We used a machine-learned model to estimate what the named method would give for every value below; these are not calculations or measurements. Some random noise has been added.

The table lists the ML-predicted r²SCAN+rVV10 relaxed separation work (lower of the values for leaving the impurity on the film or on the substrate) for HfO2(210) (polar orthorhombic hafnia type) covered first with a sheet density of 9.6e14 O atoms per cm² and then with TiAl(101) (remark: this method failed a lab check: a work of adhesion's change between two substrates) as 1.1 J m⁻².
For reference, the ML-predicted r2SCAN impurity-modified work of separation for RuAl(110) on aluminium diboride-type YB2(10-11) with an amount of Cl equivalent to 2/3 ML trapped beneath the film (remark: not checked against measurements) is about 0.3 J m⁻².
With ML-predicted r²SCAN+rVV10, the work of separation for a layer of Nb(110) on a substrate of FeB-type HfSi(210) with N at 1/4 monolayer coverage sandwiched between them (remark: this method has passed no lab check, and failed one on pairs that react) is 3.3 J m⁻².
Our ML-predicted r²SCAN+rVV10 estimate of the relaxed work of separation (impurity left on the energetically preferred surface) for an interface holding 3/4 ML of F between W(110) and orthorhombic perovskite-type LaScO3(100) (remark: this method failed a lab check: a work of adhesion's change between two substrates) is 1.6 J m⁻².
For the Mo(110)/MnP-type PtSi(111) boundary decorated with 1.1e15 atoms/cm² of C (remark: not checked against measurements), the ML-predicted r2SCAN film-substrate work of separation (including relaxation, with the impurity remaining on the surface where it is more stable) is about 0.59 J m⁻².
With exchange and correlation described by ML-predicted r2SCAN, the work of adhesion (energy per area to part the interface into relaxed surfaces, leaving the impurity where the energy is lower) for Sb(0001) on TaN-terminated ε-Fe2N-type Ta2N(-12-11) with F at an areal density of 13.7 nm^-2 where the two meet (remark: not checked against measurements) is 0.0 J m⁻².
For the relaxed work of separation (impurity left on the energetically preferred surface) for Ca(111) on B-terminated CuAl2-type W2B(001) with O at a dose of 3.2e14 cm^-2 where the two meet (remark: not checked against measurements), the ML-predicted r2SCAN value is 1.6 J m⁻².
